{"formula": "SrCaV2B2O10(11-4) surface", "sg": "Cm", "case": "from the bulk band edges", "xc": "ML-HSE06 hybrid DFT", "E_vac − E_CBM [eV]": 3.8}
{"formula": "MnLa3", "sg": "Pm-3m", "xc": "ML-r2SCAN meta-GGA", "visible light transmittance of a 10 nm film [%]": 22}
{"formula": "Ba2CeAsO6", "sg": "C2/m", "xc": "ML-r2SCAN+U", "vibrational free energy F_vib at T = 100 K [meV per atom]": 51}
{"formula": "Fe2CoRh5", "sg": "I4/mmm", "xc": "ML-r2SCAN meta-GGA", "Poisson ratio (ν)": 0.30}
{"formula": "TeS2", "sg": "C2/m", "xc": "ML-r2SCAN + spin-orbit coupling", "band gap E_g including spin-orbit coupling (r2SCAN) [eV]": 1.2}
{"formula": "HfZr2Al24Co12", "sg": "Pmn2_1", "xc": "ML-r2SCAN meta-GGA", "cohesion energy [eV atom⁻¹]": 4.5}
{"formula": "AgSn2AlO4", "sg": "I-42m", "xc": "ML-r2SCAN meta-GGA", "max. shear d coefficient [pC/N]": 29}
{"formula": "Sc2RuSi6", "sg": "Pbam", "xc": "ML-r2SCAN meta-GGA", "density of states at the Fermi level [per eV per atom]": 0.25}